These calculated values have been blurred a little, so none is exact

compound, system, theory, remark, result
monoclinic HfO2, N on O's site next to interstitial Cu, approximate HSE06, -, +1/0 level below the conduction band minimum 3.53 eV
anatase TiO2, Al replacing a Ti atom, approximate HSE06, the host may rearrange around Al_Ti(+1), E_C − ε(+1/0) 3.15 eV
α-Al2O3, nearest-neighbor pair of an Al vacancy and Ge at an Al site, approximate HSE06, Ge_Al–v_Al can rearrange into a lower defect, charge transition level (-1/-2) below the conduction band minimum 6.67 eV